Machine-learning estimates, not calculations

ML-estimated r2SCAN meta-GGA gives Ag diffusing interstitially in monoclinic HfO₂ (neutral charge state) a migration barrier of 1.86 eV.